# Predictions of a model fitted to DFT for possibly hypothetical materials (not simulated directly)

Within ML-DFT (r2SCAN), Ru3GaPd4 (space group R-3m) (remark: probably metallic, and in good metals electrons carry most of the heat) is found to have a minimum lattice contribution to the thermal conductivity of 1.01 W/mK. LaErMgGe2Ru3 (space group P-3m1) was studied in ML-DFT (r2SCAN) (remark: probably metallic, and in good metals electrons carry most of the heat), where its minimum lattice contribution to the thermal conductivity equals 0.720 W/mK.